Compound; Symmetry; Theory; Highest polar longitudinal frequency [cm-1]
RbPr(SeO4)2; P-1, triclinic; ML-DFT-r2SCAN; 960
BiSc7Al24N32; Cmm2, orthorhombic; ML-DFT-r2SCAN; 898